## Zn2Cd3Se2S3 [#44]
ML-r2SCAN+rVV10 results
predicted band gap with spin-orbit coupling: 1.35 eV

## barium aluminum tantalate [#225]
ML-HSE06 results
predicted band gap with spin-orbit coupling: 5.00 eV

## Ba2NaPuO6 [#87]
ML-r2SCAN results
predicted band gap with spin-orbit coupling: 1.76 eV

## C8H7FO2 [#4]
ML-HSE06 results
predicted band gap with spin-orbit coupling: 4.47 eV